Estimates for ideal, clean interfaces

compound & method & remark & work of separation [J/m²] \\
\hline
Pm-3m LuPd(100) on Pm-3m TmMg(100) & surrogate r²SCAN+rVV10 & - & 3 \\
cubic CoSi$_{2}$(110) grown on orthorhombic Sc$_{2}$S$_{3}$(001) & surrogate r²SCAN+rVV10 & this method failed a lab check: work of separation & 1.55 \\
hexagonal NbN(10-12) grown on triclinic Mg$_{2}$V$_{2}$O$_{7}$(001) & surrogate r²SCAN+rVV10 & this method failed a lab check: work of separation & 2.29 \\
body-centered cubic W(111) grown on CaF2-type NiSi$_{2}$(110) & surrogate r²SCAN+rVV10 & - & 3.99 \\
body-centered cubic Mo(100) grown on Cu3Au-type VIr$_{3}$(100) & surrogate r²SCAN+rVV10 & - & 5.75 \\
tetragonal NbPd$_{3}$(001) grown on cubic Fe$_{3}$O$_{4}$(100) & surrogate r²SCAN+rVV10 & - & 2.68 \\
Pm-3n V3Sb(110) on Pnnm Ti2Se(100) & surrogate r²SCAN+rVV10 & - & 4.34 \\
orthorhombic YSi(010) grown on rhombohedral B(10-11) & surrogate r²SCAN+rVV10 & this method failed a lab check: work of separation & 3.14 \\
P21 HfZrO4(001) [ferroelectric hafnia (100)] on Cmcm CsCuO(100) & surrogate r²SCAN+rVV10 & - & 1.11 \\
P63/mmc Zr(10-11) on Fm-3m ZrC(100) & surrogate r²SCAN+rVV10 & - & 3.05 \\
δ-TaNi$_{3}$(010) grown on hexagonal WC(10-10) & surrogate r²SCAN+rVV10 & - & 4.88 \\
monoclinic Pd$_{7}$Se$_{2}$(10-1) grown on tetragonal MoO$_{2}$(001) & surrogate r²SCAN+rVV10 & - & 1.62 \\
cubic TaN(100) grown on simple cubic Po(100) & surrogate r²SCAN+rVV10 & - & 1.19 \\
Fm-3m Ag(111) on P63/mcm Hf5Ge3(0001) & surrogate r²SCAN+rVV10 & - & 2.57 \\
Fm-3m GeTe(111) on R-3m RbDyS2(0001) & surrogate r²SCAN+rVV10 & - & 0.6 \\
I4/mmm La2O2Te(101) on R-3m Ba2PCl(0001) & surrogate r²SCAN+rVV10 & - & 0.25 \\